Approximate values from a learned model for possibly hypothetical materials:

[ML-HSE06 hybrid DFT] (10-12)-oriented Cd2HgF6 surface (space group P3_112, no. 151), from the bulk band edges: E_vac − E_VBM = 9.50 eV